Machine-learning estimates, not calculations

cobalt distannide (101)/tetragonal germanium dioxide (110) by ML-predicted r2SCAN+rVV10 (remark: this method failed a lab check: work of separation) => work of separation 0.94 J/m²
barium iodide (101)/t-HfO₂ (100) by ML-predicted r2SCAN+rVV10 => work of separation 0.74 J/m²
tin (100)/trigonal germanium dioxide (101̄0) by ML-predicted r2SCAN+rVV10 (remark: this method failed a lab check: work of separation) => work of separation 1.6 J/m²
LaMg₂ (100)/magnesium oxide (100) by ML-predicted r2SCAN+rVV10 (remark: this method failed a lab check: work of separation) => work of separation 0.89 J/m²
bismuth ruthenate (110)/titanium dioxide (101) [I4₁/amd] by ML-predicted r2SCAN+rVV10 (remark: this method failed a lab check: work of separation) => work of separation 1.3 J/m²
chromium antimonide (101̄0)/neodymium scandate (100) by ML-predicted r2SCAN+rVV10 (remark: this method failed a lab check: work of separation) => work of separation 1.36 J/m²
LaRu₂ (100)/niobium diboride (0001) by ML-predicted r2SCAN+rVV10 => work of separation 4.41 J/m²
Ir₃Ge₇ (100)/bismuth oxyfluoride (001) by ML-predicted r2SCAN+rVV10 (remark: this method failed a lab check: work of separation) => work of separation 0.47 J/m²